Approximate values from a learned model for possibly hypothetical materials (not calculations)

Na2Si2O5 [Pbcn] was studied in ML-DFT-r2SCAN, where its mean electron mass equals 0.49 m_e.
Within ML-r2SCAN+rVV10, fcc platinum(111)/tetragonal AlInAs₂(001) [zincblende (100)] (remark: this method failed a lab check) is found to have a work of separation of 2.25 J/m².
Sᵢ in cesium beryllium vanadium sulfide (CsBeVS₃) [#12] (in the growth that favours it most) was studied in ML-r2SCAN with HSE06 band edges (remark: further charges may be stable), where its formation energy with Fermi level in mid gap equals 1.08 eV.
Si3Ge9Se8S16 [P-42m] was studied in ML-DFT-HSE06, where its estimated band gap equals 2.14 eV.